Surrogate-model predictions

wurtzite ZnO, complex formed by a vanadium interstitial defect and an In-for-Zn substitution
functional: estimated hybrid DFT (HSE06)
remark: shallow levels aren't counted
E_CBM - E(3+/2+): 1.15 eV

C (space group Fd-3m), Ag on C's site next to In on C's site
functional: surrogate hybrid DFT (HSE06)
remark: shallow levels aren't counted
E_CBM - E(+/0): 4.65 eV

4H-SiC (space group P63mc, No. 186), complex formed by a Ti-for-Si substitution and an Au-for-Si substitution
functional: ML-predicted hybrid DFT (HSE06)
remark: shallow levels aren't counted
E_CBM - E(0/-): 2.36 eV

beta-Ga2O3 (space group C2/m, No. 12), complex formed by a F interstitial defect and a S-for-O substitution
functional: ML-predicted hybrid DFT (HSE06)
remark: shallow levels aren't counted
E_CBM - E(+/-): 1.8 eV

monoclinic HfO2 (space group P21/c), As on O's site next to interstitial F
functional: estimated hybrid DFT (HSE06)
remark: shallow levels aren't counted
E_CBM - E(2+/+): 3.29 eV

HfZrO4 (space group Pc, No. 7), complex formed by a Fe-for-Zr substitution and an Al-for-Zr substitution, chemically ordered alloy
functional: estimated hybrid DFT (HSE06)
remark: shallow levels aren't counted
E_CBM - E(0/-): 4.38 eV

B1 MgO, complex formed by a Be-for-Mg substitution and a Be-for-Mg substitution
functional: surrogate hybrid DFT (HSE06)
remark: shallow levels aren't counted
E_CBM - E(0/-): 0.57 eV

A-type La2O3, complex formed by a K interstitial defect and a N-for-O substitution
functional: ML-predicted hybrid DFT (HSE06)
remark: shallow levels aren't counted
E_CBM - E(+/0): 3.23 eV

2H-WS2, complex formed by a S monovacancy and a Hf-for-W substitution
functional: surrogate hybrid DFT (HSE06)
remark: shallow levels aren't counted
E_CBM - E(-/2-): 0.86 eV

alpha-quartz GeO2 (space group P3121, No. 152), complex formed by a F interstitial defect and a Be-for-Ge substitution
functional: surrogate hybrid DFT (HSE06)
remark: shallow levels aren't counted
E_CBM - E(-/2-): 2 eV

beta-Si3N4, complex formed by a Ge-for-Si substitution and a Br-for-N substitution
functional: ML-hybrid DFT (HSE06)
remark: shallow levels aren't counted
E_CBM - E(2+/0): 3.19 eV

wurtzite AlN (space group P63mc), P on Al's site next to interstitial K
functional: estimated hybrid DFT (HSE06)
remark: shallow levels aren't counted
E_CBM - E(-/3-): 0.12 eV